MgAs2Se4 in C2/m was studied in ML-r2SCAN+rVV10, where its hole effective mass equals 0.65 m_0. Ru₃PtO₄F₈ in P1 was studied in ML-DFT (r2SCAN), where its hole effective mass equals 6.3 m_0. Within ML-r2SCAN+U, FeRuAsO₆ in P4₂nm is found to have a hole effective mass of 3.7 m_0. ordered Cs₀.₃₇₅K₀.₃₇₅Na₀.₂₅Br in I-42m was studied in ML-r2SCAN+rVV10, where its hole effective mass equals 4.4 m_0. Ra2GdNbO6 in Fm-3m was studied in ML-DFT (r2SCAN), where its hole effective mass equals 2.24 m_0. ordered VOBr₀.₅Cl₀.₅ in Pmm2 was studied in ML-r2SCAN+U+rVV10, where its hole effective mass equals 3.5 m_0. Within ML-r2SCAN+rVV10, Bi2P4O13 in R3m is found to have a hole effective mass of 3.15 m_0. Within ML-r2SCAN+rVV10, C₁₂H₁₂Cl₄N₂O₂Sn in P-1 is found to have a hole effective mass of 7.1 m_0. Within ML-r2SCAN+U, barium indium chromium oxide (Ba₂InCrO₆) in C2/m is found to have a hole effective mass of 4.3 m_0. Within ML-r2SCAN+rVV10, WSeCl₄ in I4 is found to have a hole effective mass of 5.7 m_0. rubidium gadolinium beryllium fluoride (RbGdBeF₆) in P2₁/m was studied in ML-DFT (r2SCAN), where its hole effective mass equals 18.3 m_0. Within ML-r2SCAN+rVV10, ordered Cs₀.₅K₁.₅CaCeCl₈ in P2/m is found to have a hole effective mass of 9.8 m_0. LiCo2P3O10 in P21/m was studied in ML-r2SCAN+U, where its hole effective mass equals 13.1 m_0. Fr₂LiAlSi₃P₆ in Ibam was studied in ML-r2SCAN+rVV10, where its hole effective mass equals 1.18 m_0. cesium copper antimonide (Cs₂CuSb) in Cmcm was studied in ML-r2SCAN+rVV10, where its hole effective mass equals 2.09 m_0. Within ML-DFT (r2SCAN), Tb3Dy3Sb2Se4O2 in C2/m is found to have a hole effective mass of 0.310 m_0.